Predictions of a model fitted to DFT (not first-principles results):

| formula | symmetry | case | method | specific surface energy [J m⁻²] |
|---|---|---|---|---|
| YNb3Al4 | P4/mmm | (110) surface plane | ML-r2SCAN | 1.62 |
| CsBiSiO4 | P21/m | (010) surface plane | ML-r2SCAN | 0.18 |
| LiMo2O5N | P1 | (100) surface plane | ML-r2SCAN | 0.50 |
| La2Sc2Se3O3 | Pm | (212) surface plane | ML-r2SCAN | 0.74 |
| SrFeN2 | P21/c | (11-1) surface plane | ML-r2SCAN | 0.81 |
| Mn3Ir13 | P-31m | (10-10) surface plane | ML-r2SCAN | 2.81 |
| Ag2BeGeSe2S2 | Pmn21 | (010) surface plane | ML-r2SCAN | 0.24 |
| CoNi3Ge4 | P21/m | (017) surface plane | ML-r2SCAN | 1.55 |
| Pt9In2Ga | P4/mmm | (001) surface plane | ML-r2SCAN | 1.65 |
| Cu5As4Te5 | Imm2 | (011) surface | ML-r2SCAN | 0.31 |
| Y2PtGe2 | Immm | (010) surface plane | ML-r2SCAN | 1.28 |
| Ga2CrSi | Ama2 | (011) surface plane | ML-r2SCAN | 1.10 |